At the ML-r2SCAN meta-GGA level, amorphous Ge39Sb12Te25Se24 (at.%) (remark: a learned potential made the glass) shows a static dielectric constant of 28.8.